Surrogate-model predictions (not simulated directly)

Q: What does ML-DFT (r2SCAN) give for amorphous HfO2 with a Tc3Ir metal gate, interfacial oxygen 7 nm⁻² (remark: a learned potential made the glass; this method failed a lab check)?
A: The effective gate work function φm,eff is 5.12 eV.

Task: estimate the ML-DFT (r2SCAN) result for LiRhSnO4 (Imma).
Answer: average lattice thermal conductivity κL at 300 K without isotope scattering (Boltzmann transport equation, r2SCAN) 20.7 W/(m K)

Task: estimate the ML-DFT (r2SCAN) result for the (20-21) surface of Mn2ReC3 (P6_3/mmc, no. 194).
Answer: E_surf 2.80 J/m²

Task: estimate the ML-DFT (r2SCAN) result for Li5LaS4 (P21/m).
Answer: electronic dielectric permittivity εel (r2SCAN meta-GGA) 4.52

Q: What does ML-DFT (r2SCAN) give for amorphous SiO2/HfO2 with an oxide layer of 50% Ag and 50% Zr, at 10.9×10¹⁴ cations/cm² (remark: a learned potential made the glass; this method failed a lab check; the HfO2 is largely crystalline)?
A: The Vth change is -0.677 V.

Q: What does an ML model of a learned potential give for a-Si0.65Al0.35O1.01N0.544?
A: The mass per unit volume is 2.73 g/cm^3.

Q: What does ML-DFT (r2SCAN) give for As in the Cu matrix (T = 600 K)?
A: The Gibbs energy of GB segregation is -0.60 eV.

Task: estimate the ML model of a dielectric-dependent hybrid + spin-orbit coupling result for the interface of β-(In0.25Ga0.75)2O3 with β-AlIn0.5Ga0.5O3, strained to β-In0.25Ga1.75O3 (010) (remark: this method failed a lab check).
Answer: valence band step from the second layer to the first layer 0.09 eV

Q: What does ML-hybrid DFT (HSE06) give for Bi2CuTiO6 (Pm)?
A: The estimated Eg is 2.99 eV.

Task: estimate the ML-DFT (r2SCAN) result for Sb and La on each other's sites in La6SbO12 (R-3, no. 148) (charge: 0).
Answer: defect formation energy E_form of a closely spaced antisite pair 1.90 eV

Task: estimate the ML-DFT (r2SCAN) result for a neutral sodium vacancy in Na6CaAl4PbO18 (I4/mmm, no. 139) (Na-rich).
Answer: defect formation energy 3.56 eV

Task: estimate the ML-DFT (r2SCAN) result for V2P (Pnnm).
Answer: shear modulus 121 GPa

Task: estimate the ML-r²SCAN+rVV10 with HSE06 band edges result for PdSi (011) on As2O5 (100) (remark: this method failed a lab check).
Answer: n-type barrier height 0.02 eV

Task: estimate the ML-DFT (r2SCAN) result for the (221) surface of Ti8O2S3 (C2/m, no. 12).
Answer: vacuum work function 3.50 eV

Task: estimate the ML-r²SCAN+U result for Mn and Si on each other's sites in MnSiO3 (P2_1/c, no. 14) (charge: 0).
Answer: defect formation energy E_form of a closely spaced antisite pair 2.34 eV

Q: What does ML-DFT (r2SCAN) give for the AlGaSb2 (001)–Au2Pb interface?
A: The specific interface energy γi is 0.23 J/m².